Q: What does ML-r²SCAN with HSE06 band edges give for an erbium dopant on a tellurium site in Be2ZnTe3 (Cc) (in the growth that favours it most) (remark: further charges may be stable)?
A: The defect formation energy at mid-gap is 4.10 eV.

Q: What does an ML model of the study of a defect (r²SCAN+rVV10, against HSE06's band edges, with one trapped carrier's self-interaction removed) give for the C_As defect in boron arsenide (F-43m, no. 216) (remark: further charges may be stable)?
A: The defect formation energy at mid-gap under the most favorable growth conditions is 1.53 eV.

Task: estimate the ML-r²SCAN with HSE06 band edges result for interstitial Cu in Cu2WS4 (I-42m) (in the growth that favours it most) (remark: further charges may be stable).
Answer: defect formation energy at mid-gap 0.82 eV

Task: estimate the ML-r²SCAN with HSE06 band edges result for the O_i defect in RaSrCa4O6 (Immm, no. 71) (in the growth that favours it most) (remark: further charges may be stable).
Answer: defect formation energy at mid-gap 1.14 eV

Q: What does ML-r²SCAN with HSE06 band edges give for the Ni_Ca defect in CaWON2 (P32, no. 145) (in the growth that favours it most) (remark: further charges may be stable)?
A: The defect formation energy at mid-gap is 2.36 eV.

Q: What does ML-r²SCAN with HSE06 band edges give for the H_i defect in Ba7HfP2W2O20 (P-3m1, no. 164) (in the growth that favours it most) (remark: further charges may be stable)?
A: The defect formation energy at mid-gap is 0.18 eV.

Q: What does ML-r²SCAN+rVV10 with HSE06 band edges give for the Cd_Bi defect in YBiSe3 (P21/m, no. 11) (in the growth that favours it most) (remark: further charges may be stable)?
A: The defect formation energy at mid-gap is 0.35 eV.

Task: estimate the ML-r²SCAN+rVV10 with HSE06 band edges result for the Vac_B defect in B8Se3S9 (P-1, no. 2) (in the growth that favours it most) (remark: further charges may be stable).
Answer: defect formation energy at mid-gap 1.63 eV

Q: What does ML-r²SCAN+rVV10 with HSE06 band edges give for the O_S defect in Cd4Te3S (Pmm2, no. 25) (in the growth that favours it most) (remark: further charges may be stable)?
A: The defect formation energy at mid-gap is 1.00 eV.

Task: estimate the ML-r²SCAN+rVV10 with HSE06 band edges result for the Vac_Se defect in Cu2HfSe3 (Cc, no. 9) (in the growth that favours it most) (remark: further charges may be stable).
Answer: defect formation energy at mid-gap 2.87 eV

Task: estimate the ML-r²SCAN with HSE06 band edges result for the Ge_Zn defect in kesterite Ag2ZnGeSe4 (in the growth that favours it most) (remark: further charges may be stable).
Answer: defect formation energy at mid-gap 0.80 eV

Task: estimate the ML-r²SCAN with HSE06 band edges result for the Vac_Sc defect in Mg2Sc2O5 (C2/m, no. 12) (in the growth that favours it most) (remark: further charges may be stable).
Answer: defect formation energy at mid-gap 1.15 eV